Output of a DFT surrogate for possibly hypothetical materials:

Se₂TeZn₃ in Cc, neutral Zn vacancy, Zn-rich chemical potentials | ML-r²SCAN+rVV10 | formation energy 3.00 eV
FeTaB amorphous alloy (atomic ratio Fe:Ta:B = 58:22:20) | ML-r2SCAN (remark: a learned potential made the glass) | formation energy E_f 0.01 eV/atom
cubic PbTe (100)/cubic CdF₂ (111) | ML-r²SCAN+rVV10 (remark: this method failed a lab check) | work of separation (WoS) 0.43 J m-2
YZn/Si (001) contact | ML-r²SCAN with HSE06 band edges (remark: this method failed a lab check) | barrier height ΦBn 0.10 eV
Ca₅N₆Si₂ in C2/m | ML-r2SCAN | electron effective mass 0.79 m₀
AgSbO₃/BiGaO₃ heterojunction, strained to KTaO₃ (001) | an ML model of a dielectric-dependent hybrid+SOC (remark: this method failed a lab check) | Ec(second layer) - Ec(first layer) 2.42 eV
CsRbSe₄SiSr in C2/c | ML-r²SCAN+rVV10 | modulus of rigidity 10.3 GPa
β-Mo₂N (001)/α-SrTa₂O₆ (100) interface | ML-r²SCAN+rVV10 with HSE06 band edges (remark: this method failed a lab check) | barrier height ΦBn 0.29 eV
BaMg₂N₂ in P-3m1, Ba-on-Mg antisite | ML-DD-RSH-CAM (remark: further charges may be stable) | (+/0) level relative to the valence band maximum 0.68 eV
Al₂HgY₆ in Immm | ML-r2SCAN | estimated VBM–CBM gap 0.00 eV
In₁₂PdSc₄ in Im-3m | ML-r2SCAN | incompressibility 71 GPa
ZnSe₀.₄₃₇₅Te₀.₅₆₂₅/Zn₀.₀₆₂₅Cd₀.₉₃₇₅Se heterojunction, strained to InAs₀.₅Sb₀.₅ (001) | ML-HSE06+SOC (remark: this method failed a lab check) | Ev(first layer) - Ev(second layer) 0.57 eV
PaRb₂SrTe₄ in P2/m | ML-r²SCAN+rVV10 | estimated VBM–CBM gap 0.81 eV
Bi₆Cs₄Ge₃K₂Rb₆ in R-3m | ML-r²SCAN+rVV10 | formation energy from the elements -0.45 eV/atom
Bi₂ClErO₄ (001) surface in P4/mmm, from the bulk band edges | ML-HSE06 (remark: 4f levels left out) | ionization energy 7.45 eV
Na4Ga3Zr3O12I in P-43n | ML-r2SCAN (remark: without LO-TO splitting) | top zone-centre optical mode 844 cm^-1
Ir₃NiSi₄ in Pm | ML-r2SCAN | estimated VBM–CBM gap 0.00 eV
CsK₂O₄Ta in I-42m | ML-r2SCAN | εs 6.7
AlInTe₃ in Cc, substitutional Ca on the Al site | ML-HSE06 (remark: further charges may be stable) | (+/0) level relative to the valence band maximum 0.16 eV
Zn0.125Cd0.875Se0.875Te0.125/AlSb on InP(110) | ML-HSE06+SOC (remark: this method failed a lab check) | Ec(second layer) - Ec(first layer) 0.80 eV
a-Zn–In–Al–O (29.9 at.% Zn, 10.6 at.% In, 5.5 at.% Al and 54 at.% O) | ML-r2SCAN (remark: a learned potential made the glass) | ε(0) 12.8
Nb₂Se₄TaTe₂ in P3m1 | ML-r²SCAN+rVV10 | modulus of rigidity 24.4 GPa
CdCoAlSe4 in I-4 | ML-r²SCAN+rVV10 | isotope-pure κph at T = 300 K, averaged over directions (BTE, r2SCAN) 4.5 W/m-K
a-Hf–Si–Ta–O (23.1 at.% Hf, 8.3 at.% Si, 1.7 at.% Ta and 66.9 at.% O) | ML-r²SCAN with HSE06's shift (remark: a learned potential made the glass; this method failed a lab check) | estimated E_Tauc 5.43 eV